These calculated values have been blurred a little, so none is exact

| Crystal | Case | Method | Complex binding energy, Sr_Hf(-2) + v_O(+1) → Sr_Hf–v_O(-1) [eV] |
|---|---|---|---|
| ferroelectric orthorhombic HfO2 | V_O defect in the first coordination shell of the Sr-on-Hf substitution | approximate HSE06 | 1.1 |